| Formula | Symmetry | Case | Theory | Result |
|---|---|---|---|---|
| CdPt₂Ti₃ | #193 | (202̄3) surface plane | ML-r²SCAN | adsorption energy of F by r2SCAN -2.53 eV |
| PdThTb | #132 | (111) surface plane | ML-RPBE | adsorption energy of CH3 by RPBE 0.20 eV |
| Cs₂CdSiSe₃Pt | #8 | (010) surface plane | ML-RPBE | adsorption energy of H by RPBE 0.53 eV |
| Rh₃Cu₂FeGdLa₂ | #174 | (101̄0) surface plane | ML-RPBE | adsorption energy of O by RPBE -1.73 eV |
| Ga₂Ti₆C | #164 | (101̄0) surface plane | an ML model of the study of adsorption in HSE06 (starting from r²SCAN's structures) | adsorption energy of F by HSE06 -2.72 eV |
| Ni₂Ho₅Sb | #140 | (211) surface plane | an ML model of the study of adsorption in HSE06+D4 (starting from r²SCAN's structures) | adsorption energy of Cl by HSE06+D4 -3.37 eV |
| AlNi₂Th | #51 | (001) surface plane | ML-RPBE | adsorption energy of CO by RPBE -1.08 eV |
| PtIrRbGeSi | #44 | (001) surface plane | an ML model of the study of adsorption in HSE06+D4 (starting from r²SCAN's structures) | adsorption energy of CH3 by HSE06+D4 0.87 eV |
| La2CoSi | Amm2 | (010) surface | ML-r²SCAN | adsorption energy of F by r2SCAN -2.95 eV |
| Pt₃Pd₂Ge₂ | #12 | (001) surface plane | an ML model of the study of adsorption in HSE06 (starting from r²SCAN's structures) | adsorption energy of H by HSE06 -0.37 eV |
| Th₄Y₅Si₉ | #12 | (103̄) surface plane | ML-RPBE | adsorption energy of H by RPBE -0.54 eV |
| HfTaCAs | P-6m2 | (10-10) surface | ML-RPBE | adsorption energy of N by RPBE -0.75 eV |
| Al₃O₄N | #12 | (111̄) surface plane | ML-r²SCAN | adsorption energy of H by r2SCAN 0.14 eV |
| NbV2Sn2 | R-3m | (01-15) surface | ML-r²SCAN | adsorption energy of O by r2SCAN -2.08 eV |
| MgRhAs | F-43m | (210) surface | ML-RPBE | adsorption energy of Cl by RPBE -1.43 eV |
| RuAs | Pnma | (011) surface | an ML model of the study of adsorption in HSE06+D4 (starting from r²SCAN's structures) | adsorption energy of S by HSE06+D4 -0.94 eV |
| ditantalum nitride (Ta₂N) | #164 | (0001) surface plane | ML-RPBE | adsorption energy of O by RPBE -2.18 eV |
| MgTc | Pm-3m | (221) surface | an ML model of the study of adsorption in HSE06+D4 (starting from r²SCAN's structures) | adsorption energy of H by HSE06+D4 -1.00 eV |
| pyrochlore Mn₂In₂O₇ | - | (111) surface plane | an ML model of the study of adsorption in HSE06 (starting from r²SCAN's structures) | adsorption energy of H by HSE06 -2.01 eV |
| Sn₂Ni₄Ca | #140 | (310) surface plane | ML-r²SCAN | adsorption energy of O by r2SCAN -0.76 eV |
| Zr₃AsTe₂ | #166 | (011̄2) surface plane | an ML model of the study of adsorption in HSE06 (starting from r²SCAN's structures) | adsorption energy of F by HSE06 -2.31 eV |
| Ho2C2Te | C2/c | (101) surface | an ML model of the study of adsorption in HSE06+D4 (starting from r²SCAN+rVV10's structures) | adsorption energy of H by HSE06+D4 -0.17 eV |
| Al₂Zn₁₃Cs₂ | #150 | (101̄0) surface plane | ML-r²SCAN | adsorption energy of F by r2SCAN -1.89 eV |
| Sn₃Li₄S₈ | #166 | (011̄8) surface plane | ML-RPBE | adsorption energy of H by RPBE -0.22 eV |
| praseodymium orthotantalate (PrTaO₄) | #52 | (010) surface plane | ML-RPBE | adsorption energy of CO by RPBE -0.23 eV |
| Cr₃Ti | #225 | (100) surface plane | ML-r²SCAN | adsorption energy of H2O by r2SCAN -0.84 eV |
| TiGd₂O₅ | #62 | (101) surface plane | ML-RPBE | adsorption energy of N by RPBE 2.28 eV |
| BiCo₈Mg₃ | #156 | (0001) surface plane | ML-r²SCAN | adsorption energy of O by r2SCAN -0.66 eV |
| LiMg15NiSbPd3Rh | P2/m | (101) surface | ML-r²SCAN | adsorption energy of O by r2SCAN -1.97 eV |
| CaSi₂P₃ | #71 | (010) surface plane | an ML model of the study of adsorption in HSE06 (starting from r²SCAN's structures) | adsorption energy of H2O by HSE06 -0.84 eV |
| LaSc2S3 | P-3m1 | (101) surface | ML-RPBE | adsorption energy of S by RPBE -2.09 eV |
| SnPd₂Se₃ | #164 | (101̄2) surface plane | an ML model of the study of adsorption in HSE06 (starting from r²SCAN's structures) | adsorption energy of O by HSE06 1.70 eV |